Machine-learning estimates, not calculations

Calculations on Mg on Hf's site next to Mn on Hf's site in HfO2 (Pca21) with ML-estimated HSE06 yield a binding energy (positive if they attract) (Mg_Hf(-2) + Mn_Hf(-1) → Mg_Hf–Mn_Hf(-3)) of -0.13 eV.

With surrogate HSE06, we obtain for the Li_Si substitutional defect immediately neighbouring one Sc atom in place of a host Si atom in α-quartz SiO2 an association energy for Li_Si(+1) + Sc_Si(-1) → Li_Si–Sc_Si(0) of 2.64 eV.

With surrogate HSE06, we obtain for La on the Zr site next to Sc replacing a Hf atom in Hf0.5Zr0.5O2 in hafnia's polar orthorhombic form, with Hf and Zr in alternate (001) planes a binding energy with the Fermi level at mid-gap of -0.1 eV.

Calculations on a Ta_Zr substitution paired with a C atom at an interstitial site in monoclinic ZrO2 with surrogate HSE06 yield a binding energy with pair and constituents neutral of 1.61 eV.

Calculations on a complex of Sb at a site normally held by C and B on the Si sublattice at nearest-neighbour separation in 3C-SiC (F-43m) with ML-predicted HSE06 yield a stabilization energy of the pair in B_Si(-1) + Sb_C(+1) → B_Si–Sb_C(0) of 1.95 eV.

Calculations on Zr on Al's site next to interstitial vanadium (V, which isn't a vacancy) in alpha-Al2O3 (R-3c) with ML-HSE06 hybrid DFT yield a binding energy E$_b$ for (Zr$_{\mathrm{Al}}$-vanadium$_{\mathrm{i}}$)′ from Zr$_{\mathrm{Al}}$′ + vanadium$_{\mathrm{i}}^{×}$ (energy released on pairing) of 2.05 eV.